Machine-learning estimates, not calculations

At the ML-estimated r²SCAN+rVV10 level, Ba$_3$P$_2$O$_8$ (0001) [R-3m] covered by ScPd$_3$ (100) [Pm-3m] (remark: this method failed a lab check: work of separation) shows an ideal work of separation of 0.58 J/m².

At the ML-estimated r²SCAN+rVV10 level, BiAlO$_3$ (11-20) [R3c] covered by TiW (110) [Fd-3m] [bcc (110)] (remark: this method failed a lab check: work of separation) shows an ideal work of separation of 3.76 J/m².

According to ML-estimated r²SCAN+rVV10, InAs (110) [F-43m] covered by FeB (001) [Pnma] (remark: this method failed a lab check: work of separation) has an ideal work of separation of 1.47 J/m².

According to ML-estimated r²SCAN+rVV10, CoGa$_3$ (001) [P4$_2$/mnm] covered by Cu$_2$SnTe$_3$ (010) [Imm2] has an ideal work of separation of 1.49 J/m².

According to ML-estimated r²SCAN+rVV10, Im-3m Ta(111) on Cmcm Nb2B3(111) has an ideal work of separation of 4.72 J/m².

At the ML-estimated r²SCAN+rVV10 level, SnO$_2$ (100) [P4$_2$/mnm] covered by CoGa (110) [Pm-3m] (remark: this method failed a lab check: work of separation) shows an ideal work of separation of 1.32 J/m².

At the ML-estimated r²SCAN+rVV10 level, NbP (103) [I4$_1$md] covered by NbTe$_4$ (110) [P4/mcc] shows an ideal work of separation of 0.72 J/m².

According to ML-estimated r²SCAN+rVV10, the interface between Mo (110) and MoSi$_2$ (001) (molybdenum disilicide structure) (remark: this method has passed no lab check, and failed one on pairs that react) has an ideal work of separation of 4.68 J/m².